Surrogate-model predictions

ML-estimated DFT-HSE06 run on o-hafnium dioxide (Pca21, orthorhombic), defect pair of Ca at the Hf position and a vanadium interstitial defect (remark: shallow levels aren't counted) finished: (-3/-4) level relative to the valence band maximum = 5.79 eV
ML-HSE06 run on diamond cubic Si (Fd-3m), Cu interstitial with a single Cu interstitial as its nearest neighbour finished: binding energy (positive if they attract) (Cu_i(+1) + Cu_i(+1) → Cu_i–Cu_i(+2)) = -0.21 eV
surrogate HSE06 run on 3C-SiC (F-43m), 1NN complex of the Ge-on-Si substitution with Pd occupying one C site finished: pair binding energy at total charge -1 = 0.12 eV
estimated HSE06 run on α-quartz SiO2, Li on Si's site next to Sb on Si's site (remark: shallow levels aren't counted) finished: energy of the +1/0 transition above the valence band top = 1.28 eV
ML-predicted HSE06 run on theta-Al2O3 (C2/m), nearest-neighbor pair of a Cr atom at an interstitial site and a Si_Al substitution finished: energy gain upon Si_Al(+1) + Cr_i(+3) → Si_Al–Cr_i(+4) = -1.35 eV